Surrogate-model predictions

Q: What does estimated r2SCAN give for Ru_int with charge +2 in Al2O3 (space group C2/m) (θ-phase)?
A: The activation energy for migration is 1.13 eV.

Task: estimate the ML-r2SCAN result for Pd(i) in charge state +4 in HfO2 (space group Pca21) (polar orthorhombic).
Answer: hopping barrier for long-range diffusion 3.05 eV

Task: estimate the estimated r2SCAN result for the C interstitial [-2] in Ge (diamond-cubic).
Answer: migration barrier 0.64 eV

Q: What does ML-r2SCAN give for diffusing Ti interstitials [+4] in SnO (space group P4/nmm) (tetragonal)?
A: The hopping barrier for long-range diffusion is 1.1 eV.

Task: estimate the estimated r2SCAN result for interstitial In atoms in the +1 charge state in ZnSe (zinc-blende).
Answer: hopping barrier for long-range diffusion 0.95 eV

Task: estimate the ML-estimated HSE06 result for interstitial C atoms in the +2 charge state in ZrSiO4 (zircon-type).
Answer: diffusion barrier 1.66 eV

Task: estimate the estimated r2SCAN result for Sb in interstitial configuration in charge state +1 in hafnon, HfSiO4.
Answer: hopping barrier for long-range diffusion 0.51 eV

Q: What does surrogate r2SCAN give for In on the N site paired with a N vacancy in ZrN (space group Fm-3m) (rock-salt)?
A: The migration barrier is 3.88 eV.

Q: What does surrogate r2SCAN give for interstitially diffusing N carrying total charge 0 in CdTe (space group F-43m) (zinc-blende)?
A: The activation energy for migration is 0.82 eV.

Task: estimate the estimated r2SCAN result for Lu on C moving with a neighbouring V_C, q = +1 in C (space group Fd-3m) (diamond-cubic).
Answer: migration barrier 9.68 eV

Task: estimate the ML-estimated r2SCAN result for migration of interstitial tungsten in MoS2 (space group P63/mmc) (bulk 2H, charge +2).
Answer: kinetic barrier to long-range diffusion 1.33 eV

Task: estimate the ML-estimated r2SCAN result for C on interstitial sites carrying total charge +2 in monoclinic ZrO2.
Answer: hopping barrier for long-range diffusion 1.35 eV